La2O4 (space group Amm2, #38); ML-hybrid DFT (HSE06); predicted VBM–CBM gap: 4.7 eV
SnUK2Se4 (space group P2/m, #10); ML-hybrid DFT (HSE06); predicted VBM–CBM gap: 1.7 eV
Ga3La3Sr2Ba6Se19 (space group Cmc21, #36); ML-hybrid DFT (HSE06); predicted VBM–CBM gap: 1.5 eV
SnY2NaO5Br (space group P-1, #2); ML-hybrid DFT (HSE06); predicted VBM–CBM gap: 4.6 eV
Mn3TiSe8S24 (space group P-1, #2); ML-hybrid DFT (HSE06); predicted VBM–CBM gap: 0.2 eV
RbBrCl2 (space group R-3m); ML-hybrid DFT (HSE06); predicted VBM–CBM gap: 3.6 eV
Ga2BeSiN4 (space group I-42m, #121); ML-hybrid DFT (HSE06); predicted VBM–CBM gap: 4.6 eV
Sr2Co4Sb3As (space group P-4m2); ML-hybrid DFT (HSE06); predicted VBM–CBM gap: 0.0 eV